Crystal, Symmetry, Method, "Highest transverse thin-film piezoelectric coefficient e31,f [C/m²]"
GaInBa2Se5, Cmc2_1, ML-r2SCAN+rVV10 and r2SCAN, 0.307